Estimates from a network trained on simulations for materials that may not exist (not simulated directly):

AgKSe₄ in P2₁2₁2₁ by ML-r²SCAN+rVV10 => effective mass of holes 2.16 mₑ
NpAc₃Na₄S₈ in R3̄m by ML-r²SCAN+rVV10 => effective mass of holes 4.8 mₑ
PuMg₂O₄ in Pbam by ML-r2SCAN => effective mass of holes 7.4 mₑ
N₄₆H₂₆Cl₆ in P1̄ by ML-r²SCAN+rVV10 => effective mass of holes 14.5 mₑ
SnMgNaKSe₄ in P4̄2c by ML-r²SCAN+rVV10, without spin-orbit coupling, averaged at 300 K, over all directions => mean hole effective mass mh* 1.31 mₑ
Cu₂GaAl₃O₈ in Pna2₁ by ML-r2SCAN => effective mass of holes 8.7 mₑ
CePbSr₂O₆ in R3̄ by ML-r2SCAN => effective mass of holes 1.70 mₑ
CdClBr in P3m1 by ML-r²SCAN+rVV10 => effective mass of holes 2.09 mₑ
C20H26FNO2 in P1 by ML-r²SCAN+rVV10 => effective mass of holes 14.7 mₑ
Tl₂KBr₃ in Immm by ML-r²SCAN+rVV10 => effective mass of holes 0.72 mₑ
Ba2Mg2SiSn3O12 in P-1 by ML-r2SCAN => effective mass of holes 6.0 mₑ
GeS₂ (germanium disulfide) in Cc by ML-r²SCAN+rVV10 => effective mass of holes 2.22 mₑ